Estimates, from a fitted model

Table. ML-estimated energy gap [eV].
MnCr<sub>1.84</sub>W<sub>0.16</sub>O<sub>4</sub>: 2.60
Cd<sub>0.98</sub>Cu<sub>0.02</sub>Te (F-43m, no. 216): 1.49
Sm<sub>0.3</sub>Sb<sub>0.7</sub>Ag<sub>3</sub>S<sub>3</sub>: 1.76
Sb<sub>0.75</sub>Sn<sub>0.25</sub>Ge<sub>7</sub> (Fd-3m, no. 227): 0.50
La<sub>2</sub>ICO<sub>3</sub>: 3.67
Sr<sub>3</sub>NdBi<sub>3</sub>: 0.27
K<sub>0.6</sub>Cs<sub>0.4</sub>Na<sub>2</sub>AuO<sub>2</sub>: 2.32
Lu<sub>0.63</sub>Yb<sub>0.37</sub>VO<sub>4</sub>: 3.62
Ga<sub>4</sub>GeTe<sub>7</sub>: 1.09
La<sub>2</sub>Mo<sub>0.96</sub>W<sub>0.04</sub>O<sub>6</sub>: 3.60
Ag<sub>0.08</sub>K<sub>2.92</sub>TaS<sub>4</sub>: 3.09
ZnSF: 2.91
RbK₂Mn₁.₂₅Cu₀.₇₅F₇: 3.43
La2Ge2Se2O5: 2.90
AgPH<sub>3</sub>NO<sub>3</sub>: 4.02
ScHSO<sub>5</sub>: 6.01
Y<sub>3</sub>Cr(ClO<sub>2</sub>)<sub>3</sub> (P6<sub>3</sub>/m, no. 176): 2.25
Ge(RuO<sub>2</sub>)<sub>2</sub>: 1.51
(NO4)2PbCl4: 3.42
GdH5C4SBr2O7: 4.06
Sn<sub>0.92</sub>Co<sub>0.08</sub>O<sub>2</sub>: 3.58
K<sub>2</sub>MnCl<sub>4</sub>: 5.01
Ba<sub>3</sub>HoNb<sub>3</sub>O<sub>12</sub>: 4.03
Ba<sub>2</sub>As<sub>0.97</sub>Sb<sub>1.03</sub>S<sub>5</sub>: 1.95